Rough figures, taken from calculations and perturbed at random

formula & space group & system & functional & remark & pairing energy (positive = bound) for (Nb_Hf–Sr_Hf)[+2] from Nb_Hf[+1] + Sr_Hf[+1] [eV] \\
\hline
monoclinic HfO₂ & P2₁/c, #14 & strontium–niobium complex (Sr_Hf–Nb_Hf) & approximate HSE06 hybrid DFT & the host may rearrange around Nb_Hf–Sr_Hf(+2); a lower state of Nb_Hf–Sr_Hf(+2) may be missing; the host may rearrange around Sr_Hf(+1) & -0.19 \\